Machine-learned estimates follow: all values approximate what the named method would give, and none is a calculation or measurement. Some random noise has been added.

The ML-estimated r²SCAN functional places the relaxed adhesion energy (work per area to split the interface, minimized over which surface keeps the impurity) for Al₃Sc(111)/C49-type TiSi₂(010) with N at a dose of 6.2e14 cm^-2 between film and substrate (remark: not checked against measurements) at 1.63 J/m².
At the ML-estimated HSE06 level, the binding energy (positive if they attract) (between neutral defects) for a nearest-neighbor Na<sub>Si</sub>–Zr<sub>Si</sub> pair in zincblende SiGe (#216, chemically ordered alloy) is 2.1 eV.
Within ML-estimated HSE06, the pair binding energy for neutral defects (positive if bound) for the complex formed by a Bi-on-Sn substitution and a P-on-O substitution in cassiterite (tin dioxide) comes to 3.20 eV.
Note on Rh(001) on ThO₂(111) with C at a dose of 3.7e14 cm^-2 where the two meet (remark: not checked against measurements): relaxed film-substrate work of separation with ML-estimated r²SCAN is 0.6 J/m².
At the ML-estimated r²SCAN level, the relaxed adhesion energy (work per area to split the interface, minimized over which surface keeps the impurity) for Ta-terminated Ta₂N(0001) covered first with N impurities at 1.1e15 cm⁻² and then with Au(111) (remark: not checked against measurements) is 0.4 J/m².
As for Mn_Sc-Nb_i in cubic Sc2O3 (Ia-3), the pair binding energy (neutral pair from neutral constituents, positive means attraction) with ML-estimated HSE06 comes out at about 3.89 eV.
For Al₃Sc(111) in contact with HfSi(210) across an interface containing C at a dose of 5.7e14 cm^-2 (remark: this method has passed no lab check, and failed one on pairs that react), we find the ML-estimated r²SCAN+rVV10 work of adhesion (energy per area to part the interface into relaxed surfaces, leaving the impurity where the energy is lower) to be 3.1 J/m².
For a system consisting of substitutional Te at the junction of TiIr and Si(001) (remark: an idealized interface), the ML-estimated r²SCAN energy of segregation (dopant at the optimal interface site minus dopant in the semiconductor) is -1.5 eV.
Next is Ru(0001) on Zr-terminated CaZrO₃(010) with 13.5 atoms/nm² of O where the two meet (remark: this method failed a lab check: a work of adhesion's change between two substrates), where ML-estimated r²SCAN+rVV10 puts the relaxed adhesion energy (work per area to split the interface, minimized over which surface keeps the impurity) at about 0.8 J/m².
